A fitted model's guesses for possibly hypothetical materials (not calculations):

| Compound | Method | Remark | Work of separation W_sep [J m-2] |
|---|---|---|---|
| Sb(0001) on Ti2N(110) (anti-rutile structure) | ML-r2SCAN+rVV10 | this method failed a lab check | 2.35 |
| film of Sr(001) on Zr-terminated SrZrO₃(101) | ML-r2SCAN+rVV10 | this method failed a lab check | 1.28 |
| film of CuAu(101) on TiAl-terminated Ti₃AlN(111) | ML-r2SCAN+rVV10 | this method failed a lab check | 3.88 |
| film of Sn(100) on Zr-terminated CaZrO₃(010) | ML-r2SCAN+rVV10 | this method failed a lab check | 0.69 |
| film of AgMg(110) on BaF₂(111) | ML-r2SCAN+rVV10 | this method failed a lab check | 0.56 |
| film of Ga(010) on polar orthorhombic hafnia-type HfO₂(100) | ML-r2SCAN+rVV10 | this method failed a lab check | 0.88 |
| film of Ir(111) on 4H-type SiC(101̄0) | ML-r2SCAN+rVV10 | this method failed a lab check | 3.65 |
| film of In(101) on Ta₃N₅(110) | ML-r2SCAN+rVV10 | this method failed a lab check | 0.85 |